{"compound": "Im-3m Na(100) on F-43m CuBr(110)", "method": "ML-r2SCAN+rVV10", "remark": "this method failed a lab check", "work of separation [J/m2]": 0.82}
{"compound": "Fm-3m Pt(100) on Fm-3m Rh(110)", "method": "ML-r2SCAN+rVV10", "remark": "this method failed a lab check", "work of separation [J/m2]": 4.96}